Within ML-HSE, melt-quenched amorphous Y2O3-GeO2-Ta2O5-TiO2 (34 mol% Y2O3, 7.8 mol% Ta2O5 and 4.3 mol% TiO2, balance GeO2) (remark: a learned potential made the glass) is found to have a predicted gap with tail states of 4.93 eV. amorphous Sb58Mg42 oxynitride with 16% N was studied in ML-HSE (remark: a learned potential made the glass), where its predicted gap with tail states equals 3.14 eV. melt-quenched amorphous S61Sb27Ge12 was studied in ML-HSE (remark: a learned potential made the glass), where its predicted gap without tail states equals 2.63 eV. melt-quenched amorphous Se49Sb35Ga11As5 was studied in ML-r2SCAN+D3 (remark: a learned potential made the glass), where its predicted gap without tail states equals 1.37 eV. Within ML-HSE, melt-quenched amorphous Ta2O5-SiO2-Sc2O3 (33.3 mol% Ta2O5 and 2.7 mol% Sc2O3, balance SiO2) (remark: a learned potential made the glass) is found to have a predicted gap with tail states of 5.02 eV. Within ML-r²SCAN, amorphous Ti47Si33La20 oxynitride with 27% N (remark: a learned potential made the glass) is found to have a predicted gap with tail states of 2.30 eV. Within ML-HSE, melt-quenched amorphous La2O3-Al2O3-SiO2 (34.5 mol% Al2O3 and 27.6 mol% SiO2, balance La2O3) (remark: a learned potential made the glass) is found to have a predicted gap with tail states of 5.37 eV. melt-quenched amorphous Se43Ge38S19 was studied in ML-r2SCAN+D3 (remark: a learned potential made the glass), where its predicted gap without tail states equals 1.71 eV. Within ML-r²SCAN, amorphous Sc68Si32 oxynitride with 10% N (remark: a learned potential made the glass) is found to have a predicted gap with tail states of 3.57 eV. melt-quenched amorphous Ga2O3-Y2O3-SrO (38.4 mol% Ga2O3 and 21.6 mol% Y2O3, balance SrO) was studied in ML-HSE (remark: a learned potential made the glass), where its predicted gap with tail states equals 4.52 eV. Within ML-r2SCAN+D3, melt-quenched amorphous Te43Se40Ga11Mg6 (remark: a learned potential made the glass) is found to have a predicted gap without tail states of 1.07 eV. Within ML-HSE, melt-quenched amorphous Sr0.47Si0.31Y0.22O1.22N0.14 (remark: a learned potential made the glass) is found to have a predicted gap with tail states of 4.06 eV.